Crystal; Symmetry; Functional; Mean phonon frequency [cm-1]
AuCr2HS4; P-6m2; ML-r²SCAN+rVV10; 351
Cd2GeBr6; I2_12_12_1, No. 24; ML-r²SCAN+rVV10; 98
SrPdO3; P6_3cm, No. 185; ML-r²SCAN; 341
TePo; Pnma, No. 62; ML-r²SCAN+rVV10; 76
HfSnO4; Cmmm, No. 65; ML-r²SCAN; 366
YBrF6; P21; ML-r²SCAN+rVV10; 253
BeSnAs2; I-42d, No. 122; ML-r²SCAN; 238
AgGaTeS; I2_12_12_1, No. 24; ML-r²SCAN; 149
Ca10Sc9Al18Pt3; Cm, No. 8; ML-r²SCAN; 192
NaTbS2; R-3m; ML-r²SCAN+rVV10; 179
Sr3CoHf2O9; P-3m1; ML-r²SCAN+U; 311
HfPdSn; F-43m, No. 216; ML-r²SCAN; 141
Hf3Si2; P4/mbm, No. 127; ML-r²SCAN; 208
GeRu2; P6_3/mmc, No. 194; ML-r²SCAN; 171
TiCrSbPO8; P-1, No. 2; ML-r²SCAN+U; 442
Ca2CuTeO6; P2_1/c, No. 14; ML-r²SCAN+U; 343